Machine-learning estimates (not calculations)

W<sub>6</sub>Ta<sub>3</sub>O<sub>14</sub> (No. 143), (10-10)-oriented surface by ML-r2SCAN meta-GGA -> surface energy γ 1.55 J/m²
P4mm PbTiO<sub>3</sub>(100)/Cmcm InVO<sub>4</sub>(011) heterostructure by ML-r²SCAN+rVV10 with HSE06 band edges -> ΔE<sub>v</sub> (PbTiO<sub>3</sub> relative to InVO<sub>4</sub>) 1.93 eV